Estimates from a network trained on simulations (not simulated directly)

- SrAl$_{2}$SiO$_{4}$(OH)$_{4}$ (I4$_{1}$/a): ML-r2SCAN mean electron effective mass 0.46 electron masses
- C$_{5}$H$_{9}$N$_{3}$ (P2$_{1}$2$_{1}$2$_{1}$): ML-r²SCAN+rVV10 mean electron effective mass 4.1 electron masses
- Si4Ag12HgS12 (Fmmm): ML-r²SCAN+rVV10 mean electron effective mass 0.35 electron masses
- K$_{2}$ScIO$_{6}$ (R$\bar{3}$m): ML-r2SCAN mean electron effective mass 0.73 electron masses
- CoSi67 (P2): ML-r2SCAN mean electron effective mass 0.57 electron masses
- Al$_{2}$Si$_{2}$O$_{7}$ (C2/c), carriers: electrons: ML-HSE06 with spin-orbit coupling where it matters, over all directions mean electron effective mass 0.45 electron masses
- BaIn$_{2}$P$_{2}$ (P2$_{1}$/m): ML-r²SCAN+rVV10 mean electron effective mass 0.30 electron masses
- Na$_{2}$GaAlS$_{4}$ (I$\bar{4}$2m): ML-r²SCAN+rVV10, without spin-orbit coupling, over all directions mean electron effective mass 0.38 electron masses
- BiTeInO$_{6}$ (P$\bar{3}$1c): ML-r²SCAN+U mean electron effective mass 0.48 electron masses
- Mg$_{2}$Ti$_{2}$O$_{5}$Cl$_{2}$ (I4/mmm): ML-r²SCAN+rVV10 mean electron effective mass 1.34 electron masses
- CoSnTa2O8 (Cmcm): ML-r²SCAN+U mean electron effective mass 1.18 electron masses
- NaP$_{6}$W$_{3}$Se$_{24}$O$_{3}$ (P2$_{1}$/c): ML-r2SCAN mean electron effective mass 4.8 electron masses
- Nb$_{4}$S$_{9}$Br$_{8}$ (I4mm): ML-r²SCAN+rVV10 mean electron effective mass 4.4 electron masses
- P$_{4}$N$_{4}$Br$_{8}$ (P4$_{2}$/n): ML-r²SCAN+rVV10 mean electron effective mass 1.59 electron masses
- BaSrY$_{2}$S$_{5}$ (C2/c): ML-r2SCAN mean electron effective mass 0.54 electron masses
- C$_{2}$HBr$_{5}$ (P2$_{1}$/c): ML-r²SCAN+rVV10 mean electron effective mass 2.57 electron masses
- Ag2BiAlSe4 (Pmn21): ML-r²SCAN+rVV10 mean electron effective mass 0.52 electron masses
- Cs$_{2}$CdSnCl$_{6}$ (Fm$\bar{3}$m): ML-r²SCAN+rVV10 mean electron effective mass 0.35 electron masses
- Sr$_{3}$SnSb$_{4}$ (Pnma): ML-r²SCAN+rVV10 mean electron effective mass 0.48 electron masses
- Ca$_{3}$Mg$_{2}$Cu$_{2}$Sb$_{4}$ (Imma): ML-r2SCAN mean electron effective mass 0.45 electron masses
- NaSiHgSe$_{3}$ (P2$_{1}$): ML-HSE06 with spin-orbit coupling where it matters, over all directions mean electron effective mass 0.49 electron masses
- Ba$_{2}$LaWO$_{6}$ (Fdd2): ML-r²SCAN+U mean electron effective mass 1.11 electron masses
- Fr$_{2}$Cs$_{2}$Li$_{2}$Cd$_{2}$Br$_{5}$Cl$_{5}$ (P1): ML-r²SCAN+rVV10 mean electron effective mass 0.51 electron masses
- Rb$_{2}$SrCa$_{2}$Al$_{2}$CdO$_{8}$ (P2$_{1}$2$_{1}$2$_{1}$): ML-r²SCAN+rVV10 mean electron effective mass 0.48 electron masses